Neural-network predictions for known or invented materials (not simulated directly).

With ML-DFT-r2SCAN, we obtain for amorphous Al67Si23Sr10 oxide (remark: a learned potential made the glass) an estimated gap with tail states of 4.26 eV.

Calculations on Na₂BiNpO₆ (space group P2₁/c) with ML-DFT-r2SCAN yield a hole mass of 1.43 m_e.